Estimates, from a fitted model

Columns: ML-estimated band gap energy [eV]; ML-estimated Debye temperature θ_D [kelvin]; ML-estimated ε_∞; ML-estimated formation enthalpy [eV/atom]; ML-estimated static dielectric constant
Sr2Y2Si4H2CO16 (Pnma, No. 62), 6.9 490 2.79 -3.0 8.3
CuFeSeO, 0.50 250 10.4 -0.76 15.8
SrFeIn2O5 (Immm, No. 71), 1.9 380 4.47 -2.1 17.2
Rb3Sm(AsS4)2, 2.3 180 4.28 -1.1 9.8
Cs6Cd3Ge10Se26, 2.2 160 5.3 -0.69 9.4
KTe2GaZn4O12, 3.5 410 3.30 -1.7 10.7
Se0.95S0.05 (R-3, No. 148), 1.9 150 8.1 0.03 10.9
RbCd(NdO2)3, 4.1 330 4.05 -3.0 19.7
ErCuS3, 1.6 270 7.6 -1.3 13.5
K3Sn7Ga3S20, 2.6 220 5.1 -0.8 11.2
OsGe2, 0.38 380 20.3 -0.10 33.8
Cs2AgBi0.32Sb0.68Br6, 2.1 140 4.93 -1.2 13.4
CsErZnS3, 3.3 220 4.59 -1.8 10.6
Na2Hg0.03Cd0.97SnS4, 2.5 200 4.18 -0.9 8.1
KY0.94La0.06S2, 4.0 320 4.44 -2.2 10.6
MgNa2SiS4 (I-42d, No. 122), 4.3 320 4.05 -1.3 10.2
TlCr3S5, 1.0 290 9.6 -0.8 17.7
BiO8SbSr4, 2.8 370 4.26 -2.5 22.7
ErZnCrO4, 3.2 480 4.16 -2.8 12.4
MnHgSeBr, 2.2 130 5.8 -0.69 14.4
Rb3.12Dy2Li0.88Te5, 1.8 150 5.3 -1.4 10.6
K2SnAu1.25Li0.75S4, 2.5 180 4.73 -0.9 10.0
SrMg2P2, 2.1 420 6.9 -1.1 12.5
Be9CoN7, 3.0 1100 4.84 -1.1 10.8